Machine-learning estimates, not calculations

wurtzite GaN, Sc_Ga–Te_N by ML-estimated HSE → E_bind (isolated defects minus complex) for Sc_Ga⁰ + Te_N⁺² → (Sc_Ga–Te_N)⁺² 0.23 eV
AlAs (space group F-43m), Sn migration by the interstitial mechanism, zinc-blende, charge 0 by ML-predicted r²SCAN → migration barrier 1 eV